Approximate values from a learned model for real and hypothetical materials:

HfPt3 on Ge(111) | ML-r²SCAN with HSE06 band edges (remark: this method failed a lab check) | electron Schottky barrier: 0.66 eV
Mg2Er on top of AlGaN2(000-1) | ML-r²SCAN with HSE06 band edges (remark: this method failed a lab check; 4f levels left out) | electron Schottky barrier: 1.53 eV